Approximate values from a learned model for materials that may not exist (not calculations)

| Crystal | Space group | Case | Functional | Remark | Result |
|---|---|---|---|---|---|
| monolayer WS₂ channel with an a-Mg₀.₇Si₀.₃O₁.₃ dielectric | - | - | ML-r2SCAN with hybrid band edges | a learned potential made the glass; this method failed a lab check | electron injection barrier 2.77 eV |
| Li₂MgSi | F4̄3m | - | ML-DFT-r2SCAN | - | shear modulus 42.1 GPa |
| ZnSiP2 | I-42d | (110) surface, from the bulk band edges | ML-DFT-r2SCAN | - | ionization potential (IP) 5.62 eV |
| Sr₂ScAg₂BO₆(001) surface | P1̄ | - | ML-DFT-r2SCAN | - | ionization potential (IP) 4.69 eV |
| Cs₂Cd₃Te₄ | P2/c | Te antisite on the Cd site (Te_Cd) | ML-r2SCAN with HSE06 band edges | further charges may be stable | (1+/0) charge transition level above the VBM 0.50 eV |
| Ba₂TeI₂ | P3̄m1 | - | ML-r2SCAN+rVV10 | - | electron band mass 0.58 m_e |
| K₃AlGe₄ | Pmmn | C dopant on a Ge site (C_Ge), growth conditions giving the lowest defect formation energy | ML-r2SCAN with HSE06 band edges | further charges may be stable | defect formation energy E^f for a mid-gap Fermi level 2.32 eV |
| CaPt₂Au₃(101̄0) surface | P6/mmm | - | ML-DFT-r2SCAN | - | surface formation energy 1.12 J m-2 |
| K₅Cd₃F₁₂ | P6̄2m | - | ML-DFT-r2SCAN | - | shear modulus 18.2 GPa |
| GaP₀.₀₆₂₅As₀.₉₃₇₅–AlSb₀.₁₈₇₅As₀.₈₁₂₅ heterointerface on GaAs(001) | - | - | ML-HSE06 + spin-orbit coupling | this method failed a lab check | valence-band edge of GaAs₀.₉₃₇₅P₀.₀₆₂₅ above that of AlAs₀.₈₁₂₅Sb₀.₁₈₇₅ 0.16 eV |
| Ba₄Zn₃GeF₁₆ | P1 | - | ML-DFT-HSE06 | - | electronic dielectric constant 2.50 |
| GaAs/In0.0625Al0.5Ga0.4375As0.8125P0.1875 on GaAs(001) | - | - | ML-HSE06 + spin-orbit coupling | this method failed a lab check | valence-band edge of GaAs above that of In₀.₀₆₂₅Al₀.₅Ga₀.₄₃₇₅As₀.₈₁₂₅P₀.₁₈₇₅ 0.35 eV |